A fitted model's guesses for real and hypothetical materials (not first-principles results):

| Formula | Symmetry | Theory | Estimated energy gap [eV] |
|---|---|---|---|
| gallium telluride (Ga3Te2) | R3m, no. 160 | ML-HSE06 hybrid DFT | 0.00 |
| BaLaAlTiO6 | P4_2/mmc, no. 131 | ML-HSE06 hybrid DFT | 4.17 |
| CuGa3Te5 | P213 | ML-HSE06 hybrid DFT | 1.38 |
| Mg8PtCd7Ge16P32 | P-4, no. 81 | ML-HSEsol | 0.68 |
| NbVO5 | Cmcm | ML-GW (G0W0 from r²SCAN) | 3.56 |
| sodium zinc chloride (Na6ZnCl8) | Fm-3m, no. 225 | ML-HSE06 hybrid DFT | 5.82 |
| magnesium zinc oxide (MgZn4O5) | I4/m, no. 87 | ML-HSE06 hybrid DFT | 3.23 |
| Gd2Ge2O7 | P4_12_12, no. 92 | ML-HSE06 hybrid DFT | 5.66 |
| zinc cobalt oxide (ZnCoO2) | P4/nmm, no. 129 | ML-HSE06 hybrid DFT | 2.45 |
| Rb4AgSn8TeI2BrCl16 | P1, no. 1 | ML-HSEsol | 2.94 |
| calcium zirconium oxide (Ca2Zr7O16) | R-3, no. 148 | ML-DD-RSH-CAM with spin-orbit coupling | 6.75 |
| Bi2GeO5 | Pnma, no. 62 | ML-HSE06 hybrid DFT | 3.45 |